We used a machine-learned model to estimate what the named method would give for every value below; these are not calculations or measurements. Some random noise has been added.

The defect binding energy (pair and separate parts all uncharged, positive means bound) for Si substituting for As next to the In_Al substitutional defect in AlAs (F-43m), according to ML-estimated HSE06, is 0.6 eV.
Using ML-estimated HSE06, we find that the defect-pair binding energy for an extra Ta atom between lattice sites adjacent to a single H interstitial in rutile TiO2 (remark: all defects neutral) is -0.3 eV.
Note that the ML-estimated HSE06 binding energy (drop in energy from two distant neutral defects to one neutral pair) for H occupying one C site and an interstitial Mn atom side by side in 4H-SiC is about 4.9 eV.
System: the Au interstitial immediately neighbouring substitutional Na on the Si site in 4H-SiC; functional: ML-estimated HSE06; binding energy (cost of moving the two defects far apart, all species neutral): 3.63 eV.
For a defect pair in SiC (P63mc) with interstitial Co next to O occupying one C site, we find the ML-estimated HSE06 binding energy (drop in energy from two distant neutral defects to one neutral pair) to be 2.1 eV.
The ML-estimated HSE06 functional places the neutral-pair binding energy (positive when the pair is more stable than its separate neutral parts) for As at a site normally held by O paired with an empty Sc lattice site at nearest-neighbour distance in bixbyite Sc2O3 at 4.8 eV.
Turning to Li occupying one Ti site paired with Sc occupying one Ti site at nearest-neighbour distance in rutile TiO2, the ML-estimated HSE06 binding energy (separated minus paired, all defects neutral) amounts to -0.6 eV.
ML-estimated HSE06 puts the pair binding energy for the nearest-neighbour configuration of the H_i defect and substitutional Au on the Mo site in bulk 2H-MoS2 (remark: all defects neutral) at about 2.1 eV.
Next is one H atom in an interstitial position adjacent to a single F interstitial in fluorite CaF2 (remark: all defects neutral), where ML-estimated HSE06 puts the binding energy at 5.97 eV.
